ordered K$_{0.4}$Li$_{0.6}$ScS$_{2}$ (space group C222$_{1}$, #20), (011) face, from the bulk band edges by ML-HSE06 hybrid DFT => ionization energy 5.64 eV
Rb$_{2}$KNpO$_{5}$ (space group Immm, #71), (001) face, from the bulk band edges by ML-r2SCAN meta-GGA => ionization energy 3.22 eV
ordered Mg$_{0.4}$Zn$_{0.6}$As$_{0.5}$P$_{0.5}$ (space group P4/mbm, #127), (111) face, from the bulk band edges by ML-HSE06 hybrid DFT => ionization energy 4.77 eV
CuAlSe$_{2}$ (space group P$\bar{4}$m2, #115), (001) face, from the bulk band edges by ML-HSE06 hybrid DFT => ionization energy 5.27 eV
NaCoRhF$_{6}$ (space group P312, #149), (0001) face, from the bulk band edges by ML-r2SCAN meta-GGA => ionization energy 5.23 eV
C$_{14}$H$_{12}$ClIN$_{2}$O$_{3}$ (space group P$\bar{1}$, #2), (101) face, from the bulk band edges by ML-r2SCAN+rVV10 => ionization energy 5.68 eV
Sr$_{2}$Ni$_{3}$O$_{3}$Se$_{2}$ (space group Pbam, #55), (201) face, from the bulk band edges by ML-HSE06 hybrid DFT => ionization energy 5.01 eV
In$_{2}$Mo$_{3}$O$_{12}$ (space group Pbcn, #60), (100) face, from the bulk band edges by ML-HSE06 hybrid DFT => ionization energy 9.52 eV
BaCa2P2 (space group P-3m1), (10-10) surface, from the bulk band edges by ML-r2SCAN+rVV10 => ionization energy 3.11 eV
NaSbS$_{2}$ (space group R$\bar{3}$, #148), (01$\bar{1}$2) face, from the bulk band edges by ML-r2SCAN meta-GGA => ionization energy 5.19 eV
Bi$_{3}$Rh$_{5}$S$_{12}$ (space group C2/m, #12), (20$\bar{1}$) face, from the bulk band edges by ML-HSE06 hybrid DFT => ionization energy 5.33 eV
YMoO$_{4}$Br (space group P$\bar{1}$, #2), (001) face, from the bulk band edges by ML-r2SCAN meta-GGA => ionization energy 7.73 eV
Sc$_{2}$AlVO$_{6}$ (space group P6$_{3}$/mmc, #194), (11$\bar{2}$2) face, from the bulk band edges by ML-r2SCAN+U => ionization energy 4.86 eV
Sr$_{7}$Mn$_{4}$O$_{13}$ (space group P2$_{1}$/c, #14), (110) face, from the bulk band edges by ML-HSE06 hybrid DFT => ionization energy 4.07 eV
Tm2CdBi4Sb4S4 (space group R3), (01-12) surface, from the bulk band edges by ML-r2SCAN meta-GGA (remark: 4f levels left out) => ionization energy 4.49 eV
Zn$_{9}$Al$_{4}$Sb$_{4}$Se$_{9}$ (space group I$\bar{4}$, #82), (121) face, from the bulk band edges by ML-HSE06 hybrid DFT => ionization energy 5.65 eV